Machine-learning estimates, not calculations

orthorhombic PbCl₂ (101) on rhombohedral RbTbS₂ (10-14) | surrogate r2SCAN+rVV10 | work of separation (WoS) 0.5 J/m2
tetragonal Co₂B (211) on cubic ZrN (100) | surrogate r2SCAN+rVV10 | work of separation (WoS) 3 J/m2
tetragonal BaHCl (101) on tetragonal OsAl₂ (110) | surrogate r2SCAN+rVV10 | work of separation (WoS) 1.3 J/m2
cubic RuS₂ (100) on tetragonal AlInP₂ (001) [zincblende (100)] | surrogate r2SCAN+rVV10 | work of separation (WoS) 1.3 J/m2
orthorhombic Pd₃S (111) on tetragonal SrS₂ (100) | surrogate r2SCAN+rVV10 (remark: this method failed a lab check: work of separation) | work of separation (WoS) 1.6 J/m2
cubic TiCoSb (110) on monoclinic Gd₃BiO₃ (100) | surrogate r2SCAN+rVV10 | work of separation (WoS) 2.2 J/m2
hexagonal Nb₄AlC₃ (0001) on orthorhombic YCrO₃ (110) | surrogate r2SCAN+rVV10 (remark: this method failed a lab check: work of separation) | work of separation (WoS) 2.7 J/m2
hexagonal La (0001) on cubic NiSi₂ (110) | surrogate r2SCAN+rVV10 | work of separation (WoS) 2.7 J/m2